Output of a DFT surrogate for materials that may not exist (not calculations)

compound; symmetry; functional; remark; highest-frequency Γ mode without LO–TO splitting [cm-1]
rhombohedral PdGeO₃; R3̄, rhombohedral; ML-r²SCAN+U; without LO-TO splitting; 694
orthorhombic Na₂Li₂B₂O₅; Cmcm, orthorhombic; ML-DFT-r2SCAN; without LO-TO splitting; 1419
monoclinic Hg₂Zr₃S₈; C2/m, monoclinic; ML-r²SCAN+rVV10; without LO-TO splitting; 363
Lu2WO6; P42/mnm; ML-PBEsol+U; without LO-TO splitting; 844
triclinic PbLa₆O₄(IO₄)₄; P1̄, triclinic; ML-DFT-r2SCAN; without LO-TO splitting; 795
rhombohedral AgSc₂Te₄; R3̄m, rhombohedral; ML-DFT-r2SCAN; without LO-TO splitting; 223
tetragonal Te₂Se₃O₁₀; P4̄m2, tetragonal; ML-DFT-r2SCAN; without LO-TO splitting; 902
orthorhombic Zr₂TiGeS₁₀; I2₁2₁2₁, orthorhombic; ML-r²SCAN+rVV10; without LO-TO splitting; 532
cubic PbIn₂O₄; Fd3̄m, cubic; ML-DFT-r2SCAN; without LO-TO splitting; 583
monoclinic BaMgB₂O₅; C2, monoclinic; ML-DFT-HSE06; without LO-TO splitting; 1436
LiV3CuF10; C2/m; ML-r²SCAN+rVV10; without LO-TO splitting; 535
monoclinic Ca₂TiVO₆; P2₁/m, monoclinic; ML-r²SCAN+U; without LO-TO splitting; 816
hexagonal LiAsF₆·3H₂O; P6₃mc, hexagonal; ML-r²SCAN+rVV10; without LO-TO splitting; 3775
AuAlS2; Pccm; ML-r²SCAN+rVV10; without LO-TO splitting; 489
cubic BaSrFeNbO₆; F4̄3m, cubic; ML-PBE0; without LO-TO splitting; 830
monoclinic CaLa₂SnTi₂O₉; P2₁/c, monoclinic; ML-DFT-HSE06; without LO-TO splitting; 766
monoclinic AgMg₂InS₄; Cm, monoclinic; ML-r²SCAN+rVV10; without LO-TO splitting; 387
orthorhombic Fr₂Mg₂H₁₀PdAu₂; Pnma, orthorhombic; ML-DFT-r2SCAN; without LO-TO splitting; 2266
orthorhombic KDy₂CuTe₄; Cmcm, orthorhombic; ML-r²SCAN+rVV10; without LO-TO splitting; 174
Li7ScPdF14; P1; ML-DFT-r2SCAN; without LO-TO splitting; 617
Hf6Mg3P2O12; R-3c; ML-DFT-r2SCAN; without LO-TO splitting; 763
Dy4Re4Se6S6Cl3; C222; ML-r²SCAN+rVV10; without LO-TO splitting; 417
Cs2SrF4; C2/c; ML-DFT-r2SCAN; without LO-TO splitting; 339
monoclinic molybdenum trisulphide; Pc, monoclinic; ML-r²SCAN+rVV10; without LO-TO splitting; 533